Cl7Mo3Rb (C2/c); ML-r2SCAN+U+rVV10 and HSE06; ε∞: 3.7
Ni3Sn4(100) on top of Ba3P4(100); ML-r2SCAN+rVV10 (remark: this method failed a lab check); work of separation: 1.8 J/m²
Na2O11Ti6 (C2/m); ML-DFT-r2SCAN; shear modulus of elasticity: 58 GPa
Ba2Nb5O9(001) on top of CuAl(11-2); ML-r2SCAN+rVV10 (remark: this method failed a lab check); work of separation: 1.5 J/m²
I in Cu at 400 K; ML-DFT-r2SCAN; grain-boundary segregation free energy ΔG_seg: -1.3 eV
Fm-3m Pd(111) on P4/nmm Ba2OTe(001); ML-r2SCAN+rVV10 with HSE06 band edges (remark: this method failed a lab check); Schottky barrier to the conduction band: 0.6 eV
B12H18O4 (Cc); ML-DFT-HSE06; predicted band-gap energy: 5.8 eV
Cl4CsCu2Rb (I222); ML-r2SCAN+rVV10; effective mass of a hole (m*h): 2.8 m0
Sr(001)/Nb-ended NbB2(0001) (aluminium diboride structure) stack; ML-r2SCAN+rVV10 (remark: this method failed a lab check); work of separation: 1.9 J/m²
strontium diselenite (SrSe2O5) (C2/c), (110)-oriented surface, from the bulk band edges; ML-r2SCAN+rVV10; valence band maximum below the vacuum level: 6.3 eV
Fe4N3Zn (P6_3/mmc); ML-DFT-r2SCAN; predicted band-gap energy: 0.0 eV
Fm-3m Co2MnGe(100) on P-3m1 BaMg2Bi2(0001); ML-r2SCAN+rVV10 with HSE06 band edges (remark: this method failed a lab check); Schottky barrier to the conduction band: 0.2 eV
Ti2ZrGa (P42/n), (100) surface; ML-DFT-PBEsol; specific surface energy: 2.0 J/m²
La(111)/Si-ended W5Si3(110) (W5Si3 structure) stack; ML-r2SCAN+rVV10 (remark: this method failed a lab check); work of separation: 2.9 J/m²
C28H30N4O14S2 (P-1); ML-DFT-HSE06; predicted band-gap energy: 3.3 eV
trizinc tellurate (Zn3TeO6) (P2_1/c); ML-r2SCAN+U; electron band mass: 0.28 m0
CuGaO2(01-12) grown on Ca3SiO5(101) (P4/ncc); ML-r2SCAN+rVV10 with HSE06 band edges; valence band offset (CuGaO2 relative to Ca3SiO5): 1.5 eV
BaMo4Se16U (P2/c); ML-DFT-r2SCAN; E_form: -0.8 eV/atom
a-Ti75Si19B6; ML-DFT-r2SCAN (remark: a learned potential made the glass); ρ: 4.4 g/cm^3
LiCuSiS3 (P42/mnm); ML-DFT-HSE06; ε∞: 4.7
Nb3Ga/InGaP2(001); ML-r2SCAN with HSE06 band edges (remark: this method failed a lab check); Schottky barrier to the conduction band: 0.8 eV
a-As41Si11Se32Te16; ML-r2SCAN with HSE06's shift (remark: a learned potential made the glass; this method failed a lab check); predicted optical band gap (Tauc): 1.2 eV
a-SiO2/(Y,Zr)Ox/a-HfO2 (Y:Zr = 50:50 in the interlayer); ML-DFT-r2SCAN (remark: a learned potential made the glass; this method failed a lab check; the HfO2 is largely crystalline); Vth change: -0.23 V
Ca5N5Np (P2_1), temperature: 300 K; ML-DFT-r2SCAN; monoisotopic lattice thermal conductivity: 4 W/(m K)